None of the values below was calculated or measured; each is a machine-learned estimate of what the named method would yield. Some random noise has been added.

Applied to a single H interstitial in the first coordination shell of Pd at an interstitial site in Ge (Fd-3m) (remark: all defects neutral), ML-HSE06 gives the pairwise binding energy as 1.1 eV.
Density functional theory with ML-HSE06 puts the pair binding energy for an extra Li atom between lattice sites next to one Cu atom in an interstitial position in bixbyite Sc2O3 (remark: all defects neutral) at about 0.4 eV.
ML-r2SCAN interface segregation energy (referenced to the dopant inside the semiconductor, negative if the best interface site attracts it) for amorphous Sc0.9Al0.1O1.5 on Si(001) with substitutional C at the interface (remark: an idealized interface; a learned potential made the glass): about -1.72 eV.
In ML-HSE06, the pair dissociation energy (energy needed to split the neutral pair into isolated neutral defects) associated with Se at a site normally held by Ge directly beside the Ni_i defect in SiGe, ordered as zinc blende (the real alloy is random) is 0.7 eV.
This section concerns the Ru adatom and an extra W atom on the monolayer side by side in monolayer MoSe2 (remark: all defects neutral), whose pairwise binding energy in ML-HSE06 is 2.4 eV.
According to ML-HSE06, the pair stabilization energy (energy saved by combining two neutral defects into a neutral complex) for Ag occupying one Si site with the Ge monovacancy as its nearest neighbour in SiGe (F-43m) equals 1.79 eV.
For an interface holding H at an areal density of 10.2 nm^-2 between Cu3Au(111) and C49-type TiSi2(111) (remark: not checked against measurements), the work of adhesion (energy per area to part the interface into relaxed surfaces, leaving the impurity where the energy is lower) at the ML-r2SCAN level of theory is 1.26 J/m².
In the case of an extra Mn atom between lattice sites as a nearest neighbour of the P-on-Ge substitution in germanium (remark: all defects neutral), the binding energy from ML-HSE06 is 0.8 eV.
For the relaxed work of separation (cost per unit area of detaching the film, with the impurity on the more favourable face) of the interface between Sb(0001) and Hf-ended HfB2(0001) (aluminium diboride structure) containing Cl impurities at 4.9e14 cm⁻² (remark: this method has passed no lab check, and failed one on pairs that react), ML-r2SCAN+rVV10 yields 0.5 J/m2.
In this work, the binding energy (neutral pair relative to its separate neutral parts, positive if bound) for P at a site normally held by S as a nearest neighbour of N at an interstitial site in bulk 2H-WS2 at the ML-HSE06 level is 1.9 eV.
As for the first-neighbour pair formed by an extra Ni atom between lattice sites and substitutional H on the O site in Sc2O3, the binding energy (separated minus paired, all defects neutral) with ML-HSE06 comes out at 3.24 eV.
For the interface segregation energy of substitutional Ge in the interfacial region of Ni2Ga3/Si(110) (remark: an idealized interface), ML-r2SCAN yields about 0.0 eV.
With exchange and correlation described by ML-HSE06, the defect-defect binding energy for the C adatom and an added Cu atom on top of the layer in adjacent positions in the monolayer MoSe2 lattice (remark: all defects neutral) is 2.0 eV.
The ML-HSE06 data give the defect-pair binding energy (all species neutral, positive for attraction) for monoclinic HfO2 containing substitutional S on the O site and one Na atom in place of a host Hf atom as nearest neighbours as about 2.3 eV.
The table lists the ML-HSE06 neutral complex binding energy for Hf at an interstitial site and Te at a site normally held by O on neighbouring sites in rutile SnO2 as about 0.2 eV.
The dopant segregation energy (positive if the dopant prefers the semiconductor interior to every interface site) obtained with ML-r2SCAN for W at an interstitial site where Sr5Ge3 (relaxed from COD 8101451) meets Si(110) (remark: an idealized interface) is about -2.4 eV.
Checked the ML-HSE06 total binding energy for a cluster of three Bi substituted next to a vacancy in germanium (remark: all defects neutral) and got 4.9 eV.
With exchange and correlation described by ML-HSE06, the pair binding energy for an adsorbed Al atom with Sn at a site normally held by Mo as its nearest neighbour in monolayer MoSe2 (remark: all defects neutral) is about 2.4 eV.
